Approximate values from a learned model for known or invented materials.

We ran ML-r²SCAN on Bi in dilute solid solution in bct In and found that its solution energy relative to the elemental solute is 0.36 eV.
When P2/c ScTaO4(010) on P63/mmc SrCuAs(10-10) is calculated with ML-r2SCAN+rVV10 (remark: this method failed a lab check), the ideal work of separation (W_sep) is 0.76 J/m2.